# Learned estimates of DFT results for possibly hypothetical materials

## Zn₂Fe₅Rh₅ (P4/mmm)
ML-r²SCAN results
estimated E_gap: 0.00 eV

## Ni–Al metallic glass (76 at.% Ni and 24 at.% Al)
ML-r²SCAN results
remark: a learned potential made the glass
formation energy per atom (E_form): -0.24 eV/atom

## BaRaYSbO6 (P-1)
ML-r²SCAN results
hole effective mass: 3.2 m_0

## V₂CoRuAs₂ (P2₁/m)
ML-HSE06 results
estimated E_gap: 0.00 eV

## Y3Ir3Al (Cmcm)
ML-r²SCAN results
formation energy: -0.95 eV/atom

## CaGa₅Si₃ (P2₁/m), neutral missing Si atom (v_Si), silicon chemical potential at its upper limit
ML-r²SCAN results
formation energy: 0.80 eV

## CaS(100) (Fm3̄m)/As₂Te₃(001) (C2/m) heterojunction, fit 2
ML-r²SCAN+rVV10 with HSE06 band edges results
Ev(film) - Ev(substrate): -0.93 eV

## Zr₅Sn₃C (P6₃/mcm)
ML-r²SCAN results
direction-averaged coefficient of linear thermal expansion (CLTE) at room temperature: 8.2 ×10⁻⁶ K⁻¹